crystal; space group; system; functional; remark; result
PtMgSiO5; C2/c, no. 15; point defect V_O^{0}, under oxygen-rich conditions; ML-r2SCAN; -; formation energy 2.54 eV
Mg21Al2O24; C2/m; -; ML-PBE0; -; static dielectric constant 10.0
HgCdTe2(100) (P-4m2) [zincblende (110)]/LaOBr(001) (P4/nmm) junction, coincidence cell 2; -; -; ML-r2SCAN+rVV10; this method failed a lab check; work of separation 0.17 J/m²
HfGa4Se2S6; P21; (111) surface; ML-r2SCAN+rVV10; -; ionization energy 6.21 eV
AlNiHf; P-62m, no. 189; -; ML-r2SCAN; -; phonon-limited resistivity at 300 K 48 μΩ cm
Nb3RuSr2K2O12; Cmmm, no. 65; -; ML-r2SCAN+U; -; formation energy -2.82 eV per atom
CdLi2GeTe4; Pmn2_1, no. 31; -; ML-r2SCAN; without LO-TO splitting; highest zone-center phonon 322 cm⁻¹
TiAl(101) (P4/mmm)/PbTe(111) (Fm-3m); -; -; ML-r2SCAN+rVV10 with HSE06 band edges; this method failed a lab check; electron barrier -0.43 eV
La(001) on Ru-ended RuSi(111) (caesium chloride structure); -; -; ML-r2SCAN+rVV10; this method failed a lab check; work of separation 3.20 J/m²
Fe2Si4O11; P-1, no. 2; -; ML-r2SCAN+U and HSE06; -; static dielectric constant 5.89
Ag9CuCr3SrBa12O38; R3m, no. 160; -; ML-r2SCAN+U; -; electron effective mass 7.7 electron masses
Nb3Tl deposited on amorphous SiO2; -; -; ML-r2SCAN; "a learned potential made the glass; this method failed a lab check"; effective work function 4.06 eV
Sn2Zn2Ba3; C2/m, no. 12; -; ML-r2SCAN; -; plasma frequency 2.24 eV
rock salt sodium hydride; -; -; ML-r2SCAN; -; mean lattice thermal conductivity with one isotope of each element at 300 K by the Boltzmann equation in r2SCAN 15.1 W/(m K)
amorphous Si0.8B0.2O0.67N0.82; -; -; ML-r2SCAN+rVV10; a learned potential made the glass; Young's modulus 154 GPa
Al2V2AgB2WO12; P1, no. 1; -; ML-r2SCAN+U; -; shear modulus 90 GPa
monolayer MoSSe (S side down) on Au(100); -; -; ML-r2SCAN+rVV10 with HSE06 band edges; this method failed a lab check; electron barrier 0.51 eV
BiCsSb2; Pnma, no. 62; -; ML-G0W0 with spin-orbit coupling; -; predicted band gap 0.77 eV
NbGa3(001) (I4/mmm)/Bi2GeTe4(0001) (R-3m); -; -; ML-r2SCAN+rVV10 with HSE06 band edges; this method failed a lab check; electron barrier -0.44 eV
InIr2Gd2(111) slab; Cmmm, no. 65; -; ML-r2SCAN; -; work function 3.64 eV
amorphous (SrO)0.656(SiO2)0.318(Y2O3)0.026; -; -; ML-r2SCAN; a learned potential made the glass; formation energy -3.18 eV/atom
Sn; I41/amd; dilute Mg solute; ML-r2SCAN; -; heat of solution from its element 0.01 eV
Nb2MgCa3O8F2; C2/c, no. 15; -; ML-r2SCAN; -; predicted band gap 4.39 eV
Bi3SbTe6; R-3m, no. 166; point defect Se_Te, growth conditions most conducive to defect formation; ML-r2SCAN+rVV10 with HSE06 band edges; further charges may be stable; formation energy with Fermi level in mid gap 0.12 eV
rock salt-structured MgO(001)–Pd(111) interface; -; -; ML-r2SCAN+rVV10 with HSE06 band edges; -; electron barrier 4.13 eV
amorphous Si89Zr11 oxynitride with 35% N; -; -; ML-r2SCAN+rVV10; a learned potential made the glass; Young's modulus 125 GPa
amorphous Al77Ta23 oxynitride with 12% N; -; -; ML-r2SCAN; a learned potential made the glass; predicted gap with tail states 3.26 eV
AlAcO3; Pmc2_1, no. 26; -; ML-r2SCAN; without LO-TO splitting; highest zone-center phonon 735 cm⁻¹
Co5SrO9; P2_1/c, no. 14; -; ML-r2SCAN+U; -; shear modulus 74 GPa
YIr2S4O10; P-31m; -; ML-r2SCAN+rVV10; -; shear modulus 28.3 GPa
BeSrRb2H6; Pmc2_1, no. 26; -; ML-r2SCAN; -; predicted band gap 3.85 eV
Pd3P deposited on AlP(001); -; -; ML-r2SCAN with HSE06 band edges; this method failed a lab check; electron barrier 0.82 eV